Learned estimates of DFT results for possibly hypothetical materials (not first-principles results)

Gd2Si4O11 (C2/c); ML-r2SCANh; ε_s 8
CH8BeF4LiNO (P21/c, No. 14); ML-r2SCAN and r2SCAN+rVV10; ε_s 4.2
Mg4P6N12S (I-43m, No. 217); ML-r2SCAN; ε_s 7
La3YIn4O12 (Pm); ML-r2SCAN; ε_s 23
SrMn(CO3)2 (P-1, No. 2); ML-r2SCAN+U and HSE06; ε_s 10
fersmite (CaNb2O6); ML-r2SCAN; ε_s 19
InCrS3 (Cm); ML-r2SCAN and r2SCAN+rVV10; ε_s 13
SrFe2F10 (C2, No. 5); ML-r2SCAN+U and HSE06; ε_s 7